At the ML-HSE06 level, Be12Zn4Cd4Se15S5 (space group P1) shows a predicted energy gap of 3.5 eV. According to ML-HSE06, Zn26GeS27 (space group F-43m) has a predicted energy gap of 1.8 eV. At the ML-HSE06 level, RaSrNI (space group R-3m) shows a predicted energy gap of 2.2 eV. At the ML-HSE06 level, Ca3La2Ge3O12 (space group Ia-3d) shows a predicted energy gap of 4.9 eV. According to ML-HSE06, KZn11 (space group I41/amd) has a predicted energy gap of 0.0 eV. According to ML-HSE06, ordered K0.5Na0.5ScCl4 (space group P2/m) has a predicted energy gap of 4.8 eV. At the ML-HSE06 level, LiSc2AgMg8S12 (space group P1) shows a predicted energy gap of 2.9 eV. At the ML-HSE06 level, Ti8O13 (space group P-1) shows a predicted energy gap of 1.1 eV. At the ML-HSE06 level, NaTl3W2O8 (space group Pnnm) shows a predicted energy gap of 4.0 eV. At the ML-HSE06 level, Li2CdCl4 (space group I-4) shows a predicted energy gap of 5.4 eV. According to ML-HSE06, ordered Mg0.8Hg0.2O (space group C2/m) has a predicted energy gap of 2.7 eV. According to ML-HSE06, Hf3InN (space group Cmcm) has a predicted energy gap of 0.0 eV. According to ML-HSE06, LiIO4·3H2O (space group P63mc) has a predicted energy gap of 4.7 eV. According to ML-G0W0 with spin-orbit coupling, Pt7Zr6GeSe28 (space group R-3) has a predicted energy gap of 1.0 eV. According to ML-HSE06, Ba4Mn2As2Te3 (space group I4/mmm) has a predicted energy gap of 1.3 eV. At the ML-HSE06 level, Ba5CeAl2Ru2O14 (space group P21/m) shows a predicted energy gap of 1.6 eV. According to ML-HSE06, Tl2CuNiF6 (space group I4/mmm) has a predicted energy gap of 3.4 eV. At the ML-HSE06 level, Li2LaYTe4 (space group P2/m) shows a predicted energy gap of 1.5 eV. At the ML-HSE06 level, CeU2O6 (space group Immm) shows a predicted energy gap of 1.1 eV. At the ML-HSE06 level, NiSnBi6O12 (space group Pnnm) shows a predicted energy gap of 2.8 eV. According to ML-HSE06, K2(PF6)F2 (space group C2/m) has a predicted energy gap of 4.5 eV. According to ML-HSE06, Ca2HfSnN4 (space group R-3m) has a predicted energy gap of 2.4 eV. According to ML-HSE06, Hf4Cr3WC5N3 (space group P-4m2) has a predicted energy gap of 0.0 eV. At the ML-HSE06 level, MgAl2Te3Se (space group Aem2) shows a predicted energy gap of 2.4 eV. At the ML-HSE06 level, ordered Cs3USnTe5.5Se1.5 (space group P3m1) shows a predicted energy gap of 0.9 eV. At the ML-HSE06 level, RbNaMnCl4 (space group P21/m) shows a predicted energy gap of 5.4 eV. According to ML-HSE06, MgTlGe5P3 (space group Imm2) has a predicted energy gap of 0.5 eV. At the ML-HSE06 level, Sr2GeSe4 (space group I23) shows a predicted energy gap of 2.7 eV. According to ML-HSE06, C11H14N2O4S (space group P21) has a predicted energy gap of 4.7 eV. According to ML-GW (G0W0@r2SCAN), NaAgCo2S4 (space group P-3m1) has a predicted energy gap of 1.1 eV. According to ML-DD-r2SCANH with spin-orbit coupling, SrMgTiZn2N4 (space group P-1) has a predicted energy gap of 3.6 eV. According to ML-HSE06, GaB26As27 (space group I-4m2) has a predicted energy gap of 1.7 eV.